A fitted model's guesses for possibly hypothetical materials

Compound & Theory & Interface energy [J/m²] \\
\hline
Nb$_5$Si$_3$/c-BN(001) metal-semiconductor junction & ML-r2SCAN & 4.26 \\
Nb$_3$Ga$_2$/ZnO(000-1) metal-semiconductor junction & ML-r2SCAN & -0.19 \\
HfN/Si(110) metal-semiconductor junction, with S segregation & ML-r2SCAN & 0.93 \\
YB$_{12}$/AlSb(001) metal-semiconductor junction & ML-r2SCAN & 1.40 \\
WRh3 on GaSb(001) & ML-r2SCAN & 0.42 \\
HfB$_2$/InP(001) metal-semiconductor junction & ML-r2SCAN & 1.56 \\
ZrNi$_3$/InGaP$_2$(110) metal-semiconductor junction & ML-r2SCAN & 0.41 \\
PdPb$_2$/H-terminated diamond(110) metal-semiconductor junction & ML-r2SCAN & -0.45 \\
TiCu$_2$Al/3C-SiC(001) metal-semiconductor junction & ML-r2SCAN & 1.86 \\
ScIn$_3$/F-terminated diamond(001) metal-semiconductor junction & ML-r2SCAN & -3.21 \\
Cr on Si(001), with segregated B & ML-r2SCAN & 1.04 \\
TiAl on diamond(001) & ML-r2SCAN & 2.78 \\
RhIn/β-Ga$_2$O$_3$(001) metal-semiconductor junction & ML-r2SCAN & 1.37 \\
YSe on H-terminated diamond(001) & ML-r2SCAN & 0.60 \\
IrSi/GaN(10-10) metal-semiconductor junction & ML-r2SCAN & 1.55 \\
TiSe/AlN(0001) metal-semiconductor junction & ML-r2SCAN & 1.67 \\
NbRh on Si(001), with segregated Sc & ML-r2SCAN & -0.53 \\
HfC/GaAs(110) metal-semiconductor junction & ML-r2SCAN & 0.73 \\
CaAu$_5$/Si(110) metal-semiconductor junction, with Ge segregation & ML-r2SCAN & 0.40 \\
YNi$_3$/GaN(0001) metal-semiconductor junction & ML-r2SCAN & 0.97 \\
Lu$_3$Si$_5$/Cd$_2$SeTe(110) metal-semiconductor junction & ML-r2SCAN & -0.21 \\
TaRh3 on AlGaAs2(001) & ML-r2SCAN & 0.69 \\
VGe$_2$/CdS(000-1) metal-semiconductor junction & ML-r2SCAN & 0.91 \\
Y$_5$Ge$_3$/AlGaAs$_2$(001) metal-semiconductor junction & ML-r2SCAN & -0.76 \\
Ru$_2$P/Si(111) metal-semiconductor junction & ML-r2SCAN & 0.08 \\
WRh$_3$/AlN(000-1) metal-semiconductor junction & ML-r2SCAN & 2.35 \\
MgLa/diamond(110) metal-semiconductor junction & ML-r2SCAN & 3.14 \\
LaOs$_2$/AlGaSb$_2$(110) metal-semiconductor junction & ML-r2SCAN & -0.70 \\
Zr$_2$Rh/InAlP$_2$(110) metal-semiconductor junction & ML-r2SCAN & -0.45 \\
Au$_3$Zn/InP(110) metal-semiconductor junction & ML-r2SCAN & 0.50 \\
RhTe2 on Si(111), with segregated Sb & ML-r2SCAN & 0.28 \\
ScAs/CdZnTe$_2$(001) metal-semiconductor junction & ML-r2SCAN & 0.44 \\